ML estimates for real and hypothetical materials

Within ML-r2SCAN+U, Be2V(PO4)2 [P21/c] is found to have an elastic shear modulus of 64 GPa.

Within ML-r2SCAN+rVV10, cubic Lu₂MnSe₄ [No. 227] is found to have an elastic shear modulus of 22.7 GPa.

triclinic MnTaO₄ [No. 2] was studied in ML-r2SCAN+U, where its elastic shear modulus equals 84 GPa.

Within ML-DFT-r2SCAN, trigonal SrMgIr₂Si₂ [No. 164] is found to have an elastic shear modulus of 59 GPa.